Task: estimate the ML-r²SCAN with HSE06's shift result for amorphous (Ta2O5)0.44(Bi2O3)0.39(Y2O3)0.17 (remark: a learned potential made the glass; this method failed a lab check).
Answer: estimated Tauc gap 4.0 eV

Q: What does ML-r²SCAN with HSE06's shift give for amorphous Ge18Se48S34 (at.%) (remark: a learned potential made the glass; this method failed a lab check)?
A: The estimated Tauc gap is 1.9 eV.

Q: What does ML-r²SCAN with HSE06's shift give for amorphous Hf58W19Zn15P8 oxide (remark: a learned potential made the glass; this method failed a lab check)?
A: The estimated Tauc gap is 4.3 eV.

Q: What does ML-r²SCAN with HSE06's shift give for amorphous (SiO2)0.728(MgO)0.246(Al2O3)0.026 (remark: a learned potential made the glass; this method failed a lab check)?
A: The estimated Tauc gap is 6.4 eV.

Q: What does ML-r²SCAN with HSE06's shift give for amorphous Zr0.52La0.48O1.07N0.46 (remark: a learned potential made the glass; this method failed a lab check)?
A: The estimated Tauc gap is 3.3 eV.

Q: What does ML-r²SCAN with HSE06's shift give for amorphous La0.71Te0.29O1.645 (remark: a learned potential made the glass; this method failed a lab check)?
A: The estimated Tauc gap is 3.8 eV.

Q: What does ML-r²SCAN with HSE06's shift give for amorphous (SnO2)0.467(GeO2)0.365(WO3)0.152(Al2O3)0.015 (remark: a learned potential made the glass; this method failed a lab check)?
A: The estimated Tauc gap is 3.6 eV.

Q: What does ML-r²SCAN with HSE06's shift give for amorphous Si0.69Lu0.31O0.57N0.85 (remark: a learned potential made the glass; this method failed a lab check)?
A: The estimated Tauc gap is 4.4 eV.

Q: What does ML-r²SCAN with HSE06's shift give for amorphous Ga27Te73 (at.%) (remark: a learned potential made the glass; this method failed a lab check)?
A: The estimated Tauc gap is 0.7 eV.

Task: estimate the ML-r²SCAN with HSE06's shift result for amorphous SiO2–HfO2 (51 mol% SiO2, 49 mol% HfO2) (remark: a learned potential made the glass; this method failed a lab check).
Answer: estimated Tauc gap 6.0 eV

Q: What does ML-r²SCAN with HSE06's shift give for amorphous Ti10Au5Se85 (at.%) (remark: a learned potential made the glass; this method failed a lab check)?
A: The estimated Tauc gap is 1.3 eV.

Q: What does ML-r²SCAN with HSE06's shift give for amorphous (ZrO2)0.795(P2O5)0.078(Al2O3)0.066(La2O3)0.06 (remark: a learned potential made the glass; this method failed a lab check)?
A: The estimated Tauc gap is 5.3 eV.